# Surrogate-model predictions

| compound | symmetry | system | theory | remark | formation energy of the defect with the Fermi level at mid-gap, under growth conditions that favour it [eV] |
|---|---|---|---|---|---|
| SrSe | Fm-3m | F on Se's site | an ML model of the study of a defect (r²SCAN+rVV10, against HSE06's band edges) | further charges may be stable | -0.1 |